Machine-learning estimates, not calculations

Crystal; Case; Theory; Binding energy (positive if they attract) (between neutral defects) [eV]
monoclinic ZrO2; Sc on Zr's site next to W on Zr's site; estimated HSE06; 3.23